{"compound": "Na2CS2", "space_group": "C2/m", "method": "ML-GW (G₀W₀@r2SCAN)", "estimated band-gap energy [eV]": 4.63}
{"compound": "Ti2Nb2C3", "space_group": "C2/m", "method": "ML-GGA-PBEsol", "electron-phonon resistivity at 300 K [μΩ-cm]": 21.5}
{"compound": "non-crystalline Zn0.43Zr0.33Ta0.24O1.69", "method": "ML-r2SCAN with HSE06's shift", "remark": "a learned potential made the glass; this method failed a lab check", "estimated Tauc band gap [eV]": 4.74}
{"compound": "CsSm5Te8", "space_group": "C2/m", "method": "ML-r2SCAN+rVV10", "remark": "without LO-TO splitting", "highest phonon wavenumber at q = 0 (without LO–TO splitting) [cm^-1]": 166}
{"compound": "Pt2TcLu2BaF20", "space_group": "Pna21", "method": "ML-r²SCAN", "hole effective mass m_h* [m_0]": 43}
{"compound": "FeCdTa2MgO8", "space_group": "C2/c", "system": "at a temperature of 300 K", "method": "ML-r2SCAN+U", "κ_L (isotopically pure) [W m⁻¹ K⁻¹]": 3.6}
{"compound": "InLi3Hf4 (112) surface", "space_group": "P4/mmm", "method": "ML-RPBE", "adsorption energy of atomic hydrogen at the GGA-RPBE level [eV]": -0.95}
{"compound": "La2GaN3", "space_group": "C2/c", "system": "Ga on N's site", "method": "ML-r2SCAN with HSE06 band edges", "remark": "further charges may be stable", "ε(+/0) − E_v [eV]": 1.52}
{"compound": "Cr3V3Er2Se13O6", "space_group": "Cc", "method": "ML-r2SCAN+U and HSE06", "optical dielectric constant": 7.54}
{"compound": "Mo2TaTe6", "space_group": "R3m", "system": "neutral Te vacancy (VTe), tellurium-rich environment", "method": "ML-r²SCAN", "energy of formation [eV]": 2.29}
{"compound": "olivine-type Mg2GeS4", "system": "interstitial H (H(i)), Δμ at the growth limit of lowest defect ΔH_f", "method": "ML-r2SCAN with HSE06 band edges", "remark": "further charges may be stable", "formation energy with the Fermi level at midgap [eV]": 1.45}
{"compound": "BaAu2GeSe3S", "space_group": "P1", "method": "ML-r2SCAN+rVV10", "estimated band-gap energy [eV]": 0.77}